Learned estimates of DFT results for materials that may not exist:

ML-r²SCAN+U+rVV10 gives the (110) surface of Na2CrBr4 in C2/m (from the bulk band edges) an IP of 5.0 eV.
ML-r²SCAN+rVV10 predicts that melt-quenched amorphous Ag₂₇Sn₁₈Ge₁₄S₄₁ (at.%) (remark: a learned potential made the glass) has an elastic modulus of 37 GPa.
ML-r2SCAN gives the Ag(In) alloy at 850 K a free energy of grain boundary segregation of -0.1 eV.
ML-r2SCAN predicts that trigonal MgP₂O₆ (magnesium metaphosphate) in P3̄1m, trigonal (remark: without LO-TO splitting) has an ω_max(Γ) of 961 cm^-1.